# Estimates from a network trained on simulations

the InGaAs2(110)/Nb2AlC interface was studied in ML-r2SCAN, where its energy per unit interface area equals 0.42 J/m2.
Within ML-r2SCAN, the InGaAs2(001)/Y2In interface is found to have an energy per unit interface area of -1.77 J/m2.
the AlN(10-10)/AuAl2 interface was studied in ML-r2SCAN, where its energy per unit interface area equals 1.95 J/m2.
the Ge(111)/NiP interface was studied in ML-r2SCAN, where its energy per unit interface area equals 0.97 J/m2.
PdZn on β-Ga2O3(001) was studied in ML-r2SCAN, where its energy per unit interface area equals 1.65 J/m2.
Within ML-r2SCAN, the InAs(100)/Re interface is found to have an energy per unit interface area of 1.38 J/m2.
the InGaP2(001)/Ni3Ge interface was studied in ML-r2SCAN, where its energy per unit interface area equals 0.65 J/m2.
Within ML-r2SCAN, the Si(110)/BeCu interface, with Ti segregation is found to have an energy per unit interface area of 0.71 J/m2.